Machine-learning estimates for known or invented materials (not first-principles results)

Bi(0001) on TaN-ended Ta2N(11−21) (ε-Fe2N structure) by ML-r2SCAN+rVV10 (remark: this method failed a lab check) => work of separation 1.48 J/m²
orthorhombic perovskite-type LaGaO₃(010) with a Re(0001) overlayer by ML-r2SCAN+rVV10 (remark: this method failed a lab check) => work of separation 2.50 J/m²
CoO-terminated delafossite-type PtCoO₂(011̄1) with an Ir(111) overlayer by ML-r2SCAN+rVV10 (remark: this method failed a lab check) => work of separation 2.62 J/m²
ZrO2-terminated cubic perovskite-type BaZrO₃(001) with a Hf(0001) overlayer by ML-r2SCAN+rVV10 (remark: this method failed a lab check) => work of separation 1.87 J/m²